Estimates from a network trained on simulations for possibly hypothetical materials

Calculations on the (10-1) facet of BiTe$_{3}$Tm in No. 11 (from the bulk band edges) with ML-HSE06 (remark: 4f levels left out) yield an ionization potential of 5.49 eV.
With ML-r2SCAN, we obtain for Rb3AgF4 in Pmn21 (at 300 K) an isotopically pure lattice thermal conductivity of 0.76 W/(m K).
With ML-r2SCAN+rVV10, we obtain for CdCs$_{4}$HgSn$_{2}$ in No. 6 a bulk modulus of 12.7 GPa.
With ML-HSE06, we obtain for Zn9H9NTe4 in P-1 an estimated band gap of 2.54 eV.
With ML-r2SCAN+rVV10, we obtain for a film of hexagonal InN(10-10) on orthorhombic AlGaN$_{2}$(100) [wurtzite (11-20)] (remark: this method failed a lab check) a work of separation of 1.88 J/m².
With ML-r2SCAN, we obtain for Mg$_{2}$O$_{6}$VY in No. 62 (remark: without LO-TO splitting) a highest zone-center phonon of 866 cm-1.
Calculations on Sc2TlSb in Cmcm with ML-r2SCAN+rVV10 yield a formation energy of -0.74 eV/atom.
Calculations on an interstitial hydrogen atom (H$_{i}$) in O$_{2}$Sr in No. 5 with ML-r2SCAN with HSE06 band edges (remark: further charges may be stable) yield a transition level above valence band (+1/0) of 1.05 eV.
With ML-HSE06, we obtain for Sc9Bi3TeSe6Cl2 in P42/m an estimated band gap of 0.00 eV.
With ML-r2SCAN+D3, we obtain for glassy Si$_{26}$As$_{36}$Se$_{32}$S$_{6}$ (remark: a learned potential made the glass) a formation energy of -0.16 eV/atom.
Calculations on a largely disordered AgZr/amorphous ZrO$_{2}$ stack with ML-r2SCAN (remark: a learned potential made the glass) yield a unrelaxed work of separation of 3.47 J/m².
Calculations on Ag$_{4}$Au$_{2}$F$_{15}$Ga$_{3}$S$_{3}$ in No. 14 with ML-r2SCAN yield an estimated band gap of 1.61 eV.